A fitted model's guesses (not first-principles results):

When Al2HfO5 (Cmcm) is calculated with ML-r2SCAN, the ΔEf with SOC is -3.4 eV/atom.
We ran ML-r2SCAN on Pd9AgRh2 (P4/mmm) and found that its ΔEf with SOC is 0.0 eV/atom.